Surrogate-model predictions

film of molybdenum diboride (01$\bar{1}$2) (R$\bar{3}$m) on TiGa$_{3}$(001) (I4/mmm) | estimated r2SCAN+rVV10 | work of separation W$_{sep}$: 3.63 J/m²
film of niobium phosphide (001) (I4$_{1}$md) on SrMg$_{2}$Sb$_{2}$(0001) (P$\bar{3}$m1) | estimated r2SCAN+rVV10 (remark: this method failed a lab check: work of separation) | work of separation W$_{sep}$: 1.92 J/m²
film of lead(100) (Fm$\bar{3}$m) on niobium gallium carbide (0001) (P6$_{3}$/mmc) | estimated r2SCAN+rVV10 | work of separation W$_{sep}$: 2.56 J/m²
film of molybdenum mononitride (10$\bar{1}$0) (P6$_{3}$mc) on platinum diphosphide (100) (Pa$\bar{3}$) | estimated r2SCAN+rVV10 (remark: this method failed a lab check: work of separation) | work of separation W$_{sep}$: 2.84 J/m²
nickel monoaluminide (110)/bixbyite-structured indium oxide (110) stack | estimated r2SCAN+rVV10 (remark: this method failed a lab check: a work of adhesion's change between two substrates) | work of separation W$_{sep}$: 1.93 J/m²
film of CoGa$_{3}$(100) (P4$_{2}$/mnm) on silver gallium selenide (101) (I$\bar{4}$2d) | estimated r2SCAN+rVV10 (remark: this method failed a lab check: work of separation) | work of separation W$_{sep}$: 1.28 J/m²
film of titanium(0001) (P6$_{3}$/mmc) on AgScSe$_{2}$(10$\bar{1}$0) (P$\bar{3}$m1) | estimated r2SCAN+rVV10 (remark: this method failed a lab check: work of separation) | work of separation W$_{sep}$: 2.67 J/m²
film of zirconium trisulfide (001) (P2$_{1}$/m) on platinum diarsenide (110) (Pa$\bar{3}$) | estimated r2SCAN+rVV10 | work of separation W$_{sep}$: 0.44 J/m²
film of TiIr$_{3}$(111) (Pm$\bar{3}$m) on titanium aluminide (110) (P4/mmm) | estimated r2SCAN+rVV10 | work of separation W$_{sep}$: 4.78 J/m²
Pd(001) on ScB2(10−11) (aluminium diboride structure) | estimated r2SCAN+rVV10 (remark: this method has passed no lab check, and failed one on pairs that react) | work of separation W$_{sep}$: 3.93 J/m²
film of molybdenum disilicide (101) (I4/mmm) on tin(110) (I4$_{1}$/amd) | estimated r2SCAN+rVV10 | work of separation W$_{sep}$: 2.15 J/m²
film of copper(111) (Fm$\bar{3}$m) on strontium fluoride (111) (Fm$\bar{3}$m) | estimated r2SCAN+rVV10 (remark: this method failed a lab check: work of separation) | work of separation W$_{sep}$: 0.44 J/m²
P-3m1 TiTe2(0001) on P-3m1 Sb2Te(0001) | estimated r2SCAN+rVV10 | work of separation W$_{sep}$: 0.28 J/m²
osmium(0001)/magnesium carbonate (10$\bar{1}$4) stack | estimated r2SCAN+rVV10 (remark: this method failed a lab check: a work of adhesion's change between two substrates) | work of separation W$_{sep}$: 0.65 J/m²
film of platinum digermanide (010) (Pnnm) on niobium phosphide (001) (I4$_{1}$md) | estimated r2SCAN+rVV10 | work of separation W$_{sep}$: 3.13 J/m²
yttrium(0001)/C-ended Ti$_{3}$AlC(111) stack | estimated r2SCAN+rVV10 (remark: this method has passed no lab check, and failed one on pairs that react) | work of separation W$_{sep}$: 3.43 J/m²
Sn(100) on Ga2O3(11−20) (corundum structure) | estimated r2SCAN+rVV10 (remark: this method failed a lab check: a work of adhesion's change between two substrates) | work of separation W$_{sep}$: 0.59 J/m²
film of platinum(II) sulfide (101) (P4$_{2}$/mmc) on SrIn$_{2}$P$_{2}$(0001) (P6$_{3}$/mmc) | estimated r2SCAN+rVV10 | work of separation W$_{sep}$: 1.8 J/m²
Fm-3m Ag(110) on Fd-3m NdPt2(110) | estimated r2SCAN+rVV10 | work of separation W$_{sep}$: 2.28 J/m²
film of samarium(0001) (P6$_{3}$/mmc) on zinc sulfide (10$\bar{1}$0) (P6$_{3}$mc) [4H polytype] | estimated r2SCAN+rVV10 (remark: this method failed a lab check: work of separation) | work of separation W$_{sep}$: 1.97 J/m²
film of Pd$_{7}$Se$_{4}$(110) (P2$_{1}$2$_{1}$2) on Ta$_{2}$GaC(0001) (P6$_{3}$/mmc) | estimated r2SCAN+rVV10 | work of separation W$_{sep}$: 4.09 J/m²
Zr(0001) on BaWO4(101) (scheelite structure) | estimated r2SCAN+rVV10 (remark: this method failed a lab check: a work of adhesion's change between two substrates) | work of separation W$_{sep}$: 1.01 J/m²
film of ZrNi$_{3}$(10$\bar{1}$0) (P6$_{3}$/mmc) on praseodymium(0001) (P6$_{3}$/mmc) | estimated r2SCAN+rVV10 | work of separation W$_{sep}$: 3.24 J/m²
P42/n Hf3Ge(110) on Pm-3m ZrIr3(110) | estimated r2SCAN+rVV10 | work of separation W$_{sep}$: 6.55 J/m²
Fm-3m Ir(100) on Im-3m Mo(100) | estimated r2SCAN+rVV10 | work of separation W$_{sep}$: 5.99 J/m²
film of YAg(110) (Pm$\bar{3}$m) on YCu$_{5}$(0001) (P6/mmm) | estimated r2SCAN+rVV10 | work of separation W$_{sep}$: 2.79 J/m²
film of nickel subsulfide (01$\bar{1}$2) (R32) on platinum(110) (Fm$\bar{3}$m) | estimated r2SCAN+rVV10 | work of separation W$_{sep}$: 4.17 J/m²
film of cobalt(111) (Fm$\bar{3}$m) on gold(110) (Fm$\bar{3}$m) | estimated r2SCAN+rVV10 | work of separation W$_{sep}$: 2.87 J/m²
film of CoPt(001) (P4/mmm) on yttrium monosilicide (001) (Cmcm) | estimated r2SCAN+rVV10 | work of separation W$_{sep}$: 3.51 J/m²
film of ditantalum boride (101) (I4/mcm) on calcium iodide (0001) (P$\bar{3}$m1) | estimated r2SCAN+rVV10 (remark: this method failed a lab check: work of separation) | work of separation W$_{sep}$: 0.44 J/m²
film of LiTl(110) (Pm$\bar{3}$m) on Gd$_{2}$BiO$_{2}$(001) (I4/mmm) | estimated r2SCAN+rVV10 | work of separation W$_{sep}$: 1.37 J/m²
Cmc21 WP2(021) on R-3m Ca2PI(10-14) | estimated r2SCAN+rVV10 (remark: this method failed a lab check: work of separation) | work of separation W$_{sep}$: 0.91 J/m²